Learned estimates of DFT results for materials that may not exist (not calculations)

[an ML model of a dielectric-dependent hybrid with spin–orbit coupling] β-Al1.25In0.25Ga0.5O3/β-Al0.5In0.25Ga1.25O3 on β-InScO3(−201) (remark: this method failed a lab check): conduction-band offset (β-Al₀.₅In₀.₂₅Ga₁.₂₅O₃ minus β-Al₁.₂₅In₀.₂₅Ga₀.₅O₃) = -0.4 eV
[an ML model of a dielectric-dependent hybrid with spin–orbit coupling] NaSbO₃–SrₓPb₁₋ₓZrO₃ (x = 0.5) heterointerface (substrate: SrTiO₃(001)) (remark: this method failed a lab check): conduction-band offset (Sr₀.₅Pb₀.₅ZrO₃ minus NaSbO₃) = 2.5 eV
[an ML model of a dielectric-dependent hybrid with spin–orbit coupling] β-AlₓIn₁₋ₓGaO₃ (x = 0.5)–β-AlInₓGa₁₋ₓO₃ (x = 0.5) heterointerface (substrate: β-AlIn₀.₂₅Ga₀.₇₅O₃(001)) (remark: this method failed a lab check): conduction-band offset (β-AlIn₀.₅Ga₀.₅O₃ minus β-Al₀.₅In₀.₅GaO₃) = 0.2 eV
[an ML model of a dielectric-dependent hybrid with spin–orbit coupling] SrSnO3/KTaO3 on Ba0.5Pb0.5HfO3(001) (remark: this method failed a lab check): conduction-band offset (KTaO₃ minus SrSnO₃) = 0.1 eV